Machine-learning estimates, not calculations

At the estimated HSE06 level, the S–P complex (S_Si–P_Ge) in zinc-blende Si0.5Ge0.5 [F-43m] (ordered alloy phase) shows a binding energy (positive if they attract) (between neutral defects) of 0.99 eV.